Output of a DFT surrogate

monolayer GaS in contact with Zn (101̄0) / ML-r²SCAN+rVV10 / unrelaxed work of separation: 0.31 J/m²
monolayer PbI₂ in contact with In (101) / ML-r²SCAN+rVV10 / unrelaxed work of separation: 0.26 J/m²
monolayer PtS₂ in contact with Cd (101̄0) / ML-r²SCAN+rVV10 / unrelaxed work of separation: 0.51 J/m²
monolayer MoSSe (Se side down) on Au(111) / ML-r²SCAN+rVV10 / unrelaxed work of separation: 0.63 J/m²
monolayer GaTe on RuO2(110) / ML-r²SCAN+rVV10 / unrelaxed work of separation: 0.40 J/m²
monolayer SnO in contact with VS₂ / ML-r²SCAN+rVV10 / unrelaxed work of separation: 0.26 J/m²
monolayer antimonene on Ag(111) / ML-r²SCAN+rVV10 / unrelaxed work of separation: 0.90 J/m²
monolayer WS₂ in contact with Os (101̄0) / ML-r²SCAN+rVV10 / unrelaxed work of separation: 1.58 J/m²
monolayer GaTe in contact with Ti (112̄0) / ML-r²SCAN+rVV10 / unrelaxed work of separation: 4.62 J/m²
monolayer GaTe in contact with TiTe₂ / ML-r²SCAN+rVV10 / unrelaxed work of separation: 0.24 J/m²
monolayer BiOI in contact with CoSi₂ (111) / ML-r²SCAN+rVV10 / unrelaxed work of separation: 0.28 J/m²
monolayer GaTe in contact with Nb (110) / ML-r²SCAN+rVV10 / unrelaxed work of separation: 1.38 J/m²